Machine-learning estimates, not calculations

Task: estimate the surrogate r2SCAN+rVV10 result for the V3Sb (100) [Pm-3n]/nickel monosilicide (001) [Pnma] interface.
Answer: W_sep 3.52 J m-2

Q: What does surrogate r2SCAN+rVV10 give for the yttrium oxyfluoride (01-12) [R-3m]/antimony telluride (0001) [R-3m] interface?
A: The W_sep is 0.29 J m-2.

Q: What does surrogate r2SCAN+rVV10 give for Fm-3m TbTe(100) on P42/mnm CoGa3(001)?
A: The W_sep is 1.62 J m-2.

Q: What does surrogate r2SCAN+rVV10 give for Pbcn W2C(101) on Im-3m Mo(110)?
A: The W_sep is 5.02 J m-2.

Task: estimate the surrogate r2SCAN+rVV10 result for platinum (111) bonded to zirconia (110) (polar orthorhombic hafnia structure) (remark: this method failed a lab check: a work of adhesion's change between two substrates).
Answer: W_sep 1.65 J m-2

Task: estimate the surrogate r2SCAN+rVV10 result for I4/mcm TiSb2(112) on P212121 BaGeO3(001) (remark: this method failed a lab check: work of separation).
Answer: W_sep 1.34 J m-2

Q: What does surrogate r2SCAN+rVV10 give for the gold (111) [Fm-3m]/rubidium hexachlorotellurate (111) [Fm-3m] interface (remark: this method failed a lab check: work of separation)?
A: The W_sep is 0.36 J m-2.

Task: estimate the surrogate r2SCAN+rVV10 result for Tl(0001) on SrVO3(110) (cubic perovskite structure) (remark: this method has passed no lab check, and failed one on pairs that react).
Answer: W_sep 0.53 J m-2

Task: estimate the surrogate r2SCAN+rVV10 result for the Nb5Ge3 (211) [I4/mcm]/hafnium triselenide (10-1) [P21/m] interface (remark: this method failed a lab check: work of separation).
Answer: W_sep 2.13 J m-2

Q: What does surrogate r2SCAN+rVV10 give for I4/mmm Y2BiO2(001) on Fm-3m Al(111)?
A: The W_sep is 2.13 J m-2.

Task: estimate the surrogate r2SCAN+rVV10 result for P6/mmm MgB2(10-11) on P42/mnm RuO2(101).
Answer: W_sep 3.58 J m-2

Task: estimate the surrogate r2SCAN+rVV10 result for the LuIr2 (111) [Fd-3m]/V6C5 (0001) [P3112] interface.
Answer: W_sep 5.41 J m-2

Task: estimate the surrogate r2SCAN+rVV10 result for the iron monoboride (110) [Pnma]/Sr2GeSe4 (010) [Ama2] interface (remark: this method failed a lab check: work of separation).
Answer: W_sep 1.06 J m-2

Task: estimate the surrogate r2SCAN+rVV10 result for the titanium monoselenide (10-10) [P63/mmc]/scandium vanadate (101) [I41/amd] interface (remark: this method failed a lab check: work of separation).
Answer: W_sep 0.63 J m-2

Task: estimate the surrogate r2SCAN+rVV10 result for the lithium bromide (110) [Fm-3m]/ruthenium disulfide (100) [Pa-3] interface.
Answer: W_sep 0.67 J m-2

Task: estimate the surrogate r2SCAN+rVV10 result for I-43d Y2C3(100) on P63/mmc SrCuAs(10-10) (remark: this method failed a lab check: work of separation).
Answer: W_sep 1.39 J m-2

Q: What does surrogate r2SCAN+rVV10 give for the MnGa (001) [P4/mmm]/yttrium orthoaluminate (001) [Pnma] interface (remark: this method failed a lab check: work of separation)?
A: The W_sep is 1.58 J m-2.

Task: estimate the surrogate r2SCAN+rVV10 result for the LiGa (100) [Fd-3m]/cobalt (111) [Fm-3m] interface.
Answer: W_sep 2.54 J m-2

Task: estimate the surrogate r2SCAN+rVV10 result for the Nb3S4 (11-20) [P63/m]/tantalum (100) [Im-3m] interface.
Answer: W_sep 2.55 J m-2

Task: estimate the surrogate r2SCAN+rVV10 result for La(111) on NiGe(210) (MnP structure) (remark: this method has passed no lab check, and failed one on pairs that react).
Answer: W_sep 2.95 J m-2

Task: estimate the surrogate r2SCAN+rVV10 result for the TiIr3 (111) [Pm-3m]/sodium selenide (111) [Fm-3m] interface (remark: this method failed a lab check: work of separation).
Answer: W_sep 0.8 J m-2

Task: estimate the surrogate r2SCAN+rVV10 result for the yttrium pyrogermanate (001) [P43212]/Sr4P2O (001) [I4/mmm] interface.
Answer: W_sep 1.27 J m-2

Task: estimate the surrogate r2SCAN+rVV10 result for the PrHg (110) [Pm-3m]/copper gallium sulfide (103) [I-42d] interface (remark: this method failed a lab check: work of separation).
Answer: W_sep 1.98 J m-2

Task: estimate the surrogate r2SCAN+rVV10 result for the PrCd (100) [Pm-3m]/LuRh2 (111) [Fd-3m] interface.
Answer: W_sep 3.69 J m-2

Task: estimate the surrogate r2SCAN+rVV10 result for the zirconium tritelluride (001) [P21/m]/titanium (10-10) [P63/mmc] interface.
Answer: W_sep 2.43 J m-2

Task: estimate the surrogate r2SCAN+rVV10 result for the YZn (100) [Pm-3m]/scandium dodecaboride (110) [Fm-3m] interface.
Answer: W_sep 4.08 J m-2

Q: What does surrogate r2SCAN+rVV10 give for the lanthanum indate (110) [Pnma]/silver aluminum sulfide (103) [I-42d] interface?
A: The W_sep is 1.46 J m-2.

Task: estimate the surrogate r2SCAN+rVV10 result for the carbon (111) [Fd-3m]/boron oxide (01-11) [P3121] interface.
Answer: W_sep 1.02 J m-2

Q: What does surrogate r2SCAN+rVV10 give for the SrSn2As2 (0001) [R-3m]/thorium silicate (100) [I41/amd] interface (remark: this method failed a lab check: work of separation)?
A: The W_sep is 0.44 J m-2.

Q: What does surrogate r2SCAN+rVV10 give for the neodymium monotelluride (100) [Fm-3m]/magnesium tantalate (100) [P42/mnm] interface (remark: this method failed a lab check: work of separation)?
A: The W_sep is 1.22 J m-2.

Task: estimate the surrogate r2SCAN+rVV10 result for Fm-3m Yb(100) on Pm-3m ZrRh3(110).
Answer: W_sep 3.35 J m-2

Q: What does surrogate r2SCAN+rVV10 give for the beryllium (10-10) [P63/mmc]/YbIn (110) [Pm-3m] interface?
A: The W_sep is 2.3 J m-2.